1. Au(001) on a rutile-type MgF₂(101) substrate: ML-r²SCAN+rVV10 with HSE06 band edges φ_Bn 3.82 eV
2. Ta(110) on a rock salt-type NaCl(001) substrate: ML-r²SCAN+rVV10 with HSE06 band edges φ_Bn 2.13 eV
3. Ag(111) on a X1 oxyorthosilicate-type La₂SiO₅(1̄01) substrate: ML-r²SCAN+rVV10 with HSE06 band edges φ_Bn 2.97 eV
4. CuAu(101) on a cubic perovskite-type KMgF₃(110) substrate: ML-r²SCAN+rVV10 with HSE06 band edges φ_Bn 3.86 eV
5. Cu(111) on a Ga₂O₃(011̄2) (corundum type) substrate: ML-r²SCAN+rVV10 with HSE06 band edges φ_Bn 1.43 eV
6. Na(110) on an ilmenite-type ZnTiO₃(0001) substrate: ML-r²SCAN+rVV10 with HSE06 band edges φ_Bn 0.77 eV
7. Cd(0001) on LiNbO3(11−20) (lithium niobate structure): ML-r²SCAN+rVV10 with HSE06 band edges φ_Bn 0.53 eV
8. W(110) on a zircon-type YPO₄(100) substrate: ML-r²SCAN+rVV10 with HSE06 band edges φ_Bn 3.44 eV
9. Pd(001) on C(001) (diamond structure): ML-r²SCAN+rVV10 with HSE06 band edges φ_Bn 4.46 eV
10. Pt(001) on a monazite-type LaPO₄(001) substrate: ML-r²SCAN+rVV10 with HSE06 band edges φ_Bn 4.17 eV
11. Tl(0001) on a thortveitite-type Sc₂Si₂O₇(111) substrate: ML-r²SCAN+rVV10 with HSE06 band edges φ_Bn 1.82 eV
12. K(110) on BaSO4(001) (baryte structure): ML-r²SCAN+rVV10 with HSE06 band edges φ_Bn 1.98 eV
13. Nb(110) on an ilmenite-type ZnTiO₃(0001) substrate: ML-r²SCAN+rVV10 with HSE06 band edges φ_Bn 0.80 eV
14. AgMg(110) on a zircon-type ZrSiO₄(101) substrate: ML-r²SCAN+rVV10 with HSE06 band edges φ_Bn 1.87 eV
15. Cr(110) on a bismite-type Bi₂O₃(010) substrate: ML-r²SCAN+rVV10 with HSE06 band edges φ_Bn 0.90 eV
16. Ni(111) on WO3(−101) (monoclinic tungsten trioxide structure): ML-r²SCAN+rVV10 with HSE06 band edges φ_Bn 0.00 eV
17. Al(001) on a M′-fergusonite-type YTaO₄(1̄11) substrate: ML-r²SCAN+rVV10 with HSE06 band edges φ_Bn 1.17 eV
18. Sb(0001) on a sinoite-type Si₂N₂O(010) substrate: ML-r²SCAN+rVV10 with HSE06 band edges φ_Bn 4.15 eV
19. W(110) on a lithiophosphate-type Li₃PO₄(110) substrate: ML-r²SCAN+rVV10 with HSE06 band edges φ_Bn 4.23 eV
20. Cu(001) on a β-NaFeO2-type MgSiN₂(010) substrate: ML-r²SCAN+rVV10 with HSE06 band edges φ_Bn 2.96 eV
21. Mo(110) on a monoclinic tungsten trioxide-type WO₃(010) substrate: ML-r²SCAN+rVV10 with HSE06 band edges φ_Bn -0.13 eV
22. Cu(111) on MoO3(100) (molybdite structure): ML-r²SCAN+rVV10 with HSE06 band edges φ_Bn 0.36 eV
23. Mo(110) on a rock salt-type CaO(001) substrate: ML-r²SCAN+rVV10 with HSE06 band edges φ_Bn 2.04 eV
24. Na(110) on an olivine-type Mg₂SiO₄(100) substrate: ML-r²SCAN+rVV10 with HSE06 band edges φ_Bn 1.93 eV
25. Sb(0001) on LiTaO3(11−20) (lithium niobate structure): ML-r²SCAN+rVV10 with HSE06 band edges φ_Bn 1.56 eV
26. Zn(0001) on a rhombohedral trifluoride-type AlF₃(011̄2) substrate: ML-r²SCAN+rVV10 with HSE06 band edges φ_Bn 1.48 eV
27. In(101) on a rutile-type SnO₂(101) substrate: ML-r²SCAN+rVV10 with HSE06 band edges φ_Bn -0.29 eV
28. CuPd(110) on a rock salt-type CaO(001) substrate: ML-r²SCAN+rVV10 with HSE06 band edges φ_Bn 3.01 eV
29. Pb(001) on a fluorite-type ThO₂(111) substrate: ML-r²SCAN+rVV10 with HSE06 band edges φ_Bn 2.60 eV
30. Na(110) on a lithium niobate-type LiTaO₃(101̄0) substrate: ML-r²SCAN+rVV10 with HSE06 band edges φ_Bn 0.36 eV
31. Na(110) on Y2SiO5(001) (X2 oxyorthosilicate structure): ML-r²SCAN+rVV10 with HSE06 band edges φ_Bn 1.93 eV
32. CoAl(110) on ZrO2(100) (polar orthorhombic hafnia structure): ML-r²SCAN+rVV10 with HSE06 band edges φ_Bn 1.50 eV